Rough figures, taken from calculations and perturbed at random

- baddeleyite (ZrO2), single Al atom replacing Zr next to N occupying one O site: approximate HSE06 (remark: Al_Zr–N_O(+4) has rearranged away from the named sites) pair binding energy at total charge +4 3.12 eV
- 2H-WS2 [P63/mmc], O_S-Ta_W pair: approximate HSE06 binding energy (Fermi level at mid-gap) 0.04 eV
- hexagonal La2O3 [P-3m1], complex of F on the O site and an extra, interstitial O atom: approximate HSE06 (remark: F_O–O_i(-1) has rearranged away from the named sites) pair binding energy for a Fermi level at mid-gap 1.03 eV
- zinc-blende SiC, N_C-N_C pair: approximate HSE06 neutral-state association energy -1.05 eV
- cubic Y2O3 [Ia-3], N_O-H_i pair: approximate HSE06 binding energy of the complex formed via N_O(-1) + H_i(-1) → N_O–H_i(-2) -0.12 eV
- alpha-Al2O3 [R-3c], La_Al-Mg_Al complex: approximate HSE06 (remark: the host may rearrange around La_Al–Mg_Al(+1)) complex binding energy for total charge +1 0.32 eV
- silicon, C on Si's site next to interstitial Cu: approximate HSE06 binding energy (positive if they attract) (C_Si(0) + Cu_i(+1) → C_Si–Cu_i(+1)) -0.34 eV
- wurtzite AlN [P63mc], Zn substituting for Al paired with a single Mg atom replacing Al at nearest-neighbour distance: approximate HSE06 binding energy (positive if they attract) (Mg_Al(-1) + Zn_Al(-1) → Mg_Al–Zn_Al(-2)) -0.6 eV
- orthorhombic Si2N2O, nearest-neighbor pair of a H_i interstitial and a C_N substitution: approximate HSE06 binding energy (positive if they attract) (between neutral defects) 4.17 eV
- monoclinic HfO2, Al occupying one Hf site immediately neighbouring one Al atom in place of a host Hf atom: approximate HSE06 reaction energy gain for Al_Hf(0) + Al_Hf(0) → Al_Hf–Al_Hf(0) 1.62 eV
- α-quartz SiO2, C_O substitution next to Ga on the Si site: approximate HSE06 (remark: C_O–Ga_Si can rearrange into a lower defect) binding energy with pair and constituents neutral 3.53 eV
- zinc-blende InP, nearest-neighbor pair of the In vacancy and Sn in place of one In atom: approximate HSE06 (remark: Sn_In–v_In can rearrange into a lower defect; v_In can rearrange into a lower defect) defect-pair binding energy for Sn_In(+1) + v_In(-2) → Sn_In–v_In(-1) 0.72 eV
- cuprite Cu2O, vacancy left by a missing O atom and the O vacancy on neighbouring sites: approximate HSE06 neutral binding energy -0.23 eV
- wurtzite GaN, nearest-neighbor pair of the gallium vacancy and a cadmium atom occupying a gallium site: approximate HSE06 (remark: Cd_Ga–v_Ga(-4) may not be converged; Cd_Ga–v_Ga can rearrange into a lower defect) Fermi-level-dependent binding energy at the conduction band's bottom -1.59 eV
- CuAu-I ordered InGaAs2 [P-4m2], single As vacancy in the first coordination shell of Sn substituting for In, an ordered alloy: approximate HSE06 binding energy of the complex formed via Sn_In(+1) + v_As(+1) → Sn_In–v_As(+2) 0.13 eV
- zinc-blende SiGe, extra, interstitial fluorine atom paired with a hydrogen interstitial, an ordered alloy: approximate HSE06 (remark: F_i can rearrange into a lower defect) fixed-charge binding energy (q = 0) 1.74 eV